# Values estimated by a neural network (not simulated directly)

Compound & Method & Remark & E$_c$ − E$_F$ at the interface [eV] \\
\hline
perovskite Ti$_3$AlC (100)/cubic BAs (100), coincidence cell 2 & ML-r2SCAN+rVV10 with HSE06 band edges & this method failed a lab check & 1.15 \\
cubic HfN (100)/mullite-type Bi$_2$Al$_4$O$_9$ (010) & ML-r2SCAN+rVV10 with HSE06 band edges & this method failed a lab check & 0.68 \\
trigonal HfTe$_2$ (0001)/trigonal Pr$_2$O$_2$S (0001), coincidence cell 4 & ML-r2SCAN+rVV10 with HSE06 band edges & this method failed a lab check; 4f levels left out & 2.96 \\
C2/m NbTe2(20-1) on Cmc21 Si2N2O(010), fit 3 & ML-r2SCAN+rVV10 with HSE06 band edges & this method failed a lab check & 4.67 \\
cubic LaTe (100)/cubic ZnS (110) & ML-r2SCAN+rVV10 with HSE06 band edges & this method failed a lab check & 0.83 \\
β-Ta$_2$N (11$\bar{2}$$\bar{1}$)/tetragonal InGaP$_2$ (112) [zincblende (110)] & ML-r2SCAN+rVV10 with HSE06 band edges & this method failed a lab check & 0.83 \\
tetragonal Ba$_2$Nb$_5$O$_9$ (001)/sillenite Bi$_{12}$SiO$_{20}$ (100) & ML-r2SCAN+rVV10 with HSE06 band edges & this method failed a lab check & 0.36 \\
Pnma Co2Si(100) on P-4m2 CdZnTe2(100) [zincblende (110)] & ML-r2SCAN+rVV10 with HSE06 band edges & this method failed a lab check & 0.64 \\